These calculated values have been blurred a little, so none is exact

zincblende SiGe, C–B defect pair (C(Si)–B(Ge)), ordered alloy structure | approximate HSE06 (remark: B_Ge–C_Si(-1) can rearrange into a lower defect; C_Si(0) can rearrange into a lower defect) | binding energy (positive if they attract) (Fermi level at the valence band's top): -0.41 eV
low quartz (SiO₂), Zr–C defect pair (Zr(Si)–C(Si)) | approximate HSE06 | transition level below conduction band (0/-1): 1.4 eV